Calculated results with some random noise added

According to approximate HSE06, substitutional Al on the Si sublattice paired with N in place of one O atom in orthorhombic Si2N2O has a ε(-1/-2) above the valence band maximum of 3.51 eV.
At the approximate HSE06 level, Be on Ga's site in beta-Ga2O3 [C2/m] shows an energy of the 0/-1 transition above the valence band top of 1.91 eV.
According to approximate HSE06, N on the O sublattice immediately neighbouring one N atom in place of a host O atom in monoclinic ZrO2 has a ε(+2/+1) above the valence band maximum of 2.59 eV.
According to approximate HSE06, the nearest-neighbour configuration of the O vacancy and a vacancy left by a missing O atom in α-Al2O3 has a transition level above valence band (+1/0) of 4.04 eV.
According to approximate HSE06, the nearest-neighbour pair of the Hf_In substitutional defect and a vacancy left by a missing In atom in InGaZnO4 [P2/m] (an ordered alloy) (remark: the host may rearrange around Hf_In–v_In(+1); Hf_In–v_In can rearrange into a lower defect) has a ε(+1/-1) above the valence band maximum of 1.24 eV.
At the approximate HSE06 level, the C_Si-Sb_Si complex in diamond cubic Si [Fd-3m] shows a location of ε(+1/0) above the valence band edge of 0.69 eV.
At the approximate HSE06 level, the Si_Ga-F_i complex in wurtzite GaN [P63mc] (remark: Si_Ga–F_i(+2) can rearrange into a lower defect) shows a thermodynamic charge transition level (+2/0) from the valence band of -0.14 eV.
According to approximate HSE06, a complex of a sulfur atom occupying an arsenic site and tellurium replacing an arsenic atom in zinc-blende GaAs (remark: the host may rearrange around S_As–Te_As(0)) has a location of ε(+2/0) above the valence band edge of 1.44 eV.
According to approximate HSE06, a nearest-neighbor pair of W substituting for Hf and substitutional La on the Zr sublattice in HfZrO4 [Pc] (an ordered alloy) has a -1/-2 charge-state transition energy above the VBM of 5.13 eV.
According to approximate HSE06, a Si atom occupying a B site in BN [F-43m] has a +1/-1 level relative to the VBM of 5.42 eV.
At the approximate HSE06 level, La on the Hf site in monoclinic HfO2 (remark: the host may rearrange around La_Hf(+1); the host may rearrange around La_Hf(+2)) shows an energy of the +2/+1 transition above the valence band top of -0.09 eV.
According to approximate HSE06, C at an interstitial site as a nearest neighbour of an interstitial C atom in diamond has a transition level above valence band (+1/0) of 0.04 eV.